- Cu2Ti8O21 [C2/m]: ML-r2SCAN meta-GGA band-gap shift per unit pressure 13 meV/GPa
- Mn2SiO4 [Fd-3m]: ML-r2SCAN+U shifted to the HSE06 gap constringence 45.1
- Hg₃AtH₃Se₅Cl₁₀ [P312, No. 149]: ML-r2SCAN+rVV10 energy difference between the first and second conduction bands 0.32 eV
- YbMo₂SbO₉ [P1̄, No. 2]: ML-r2SCAN meta-GGA energy difference between the first and second conduction bands 0.05 eV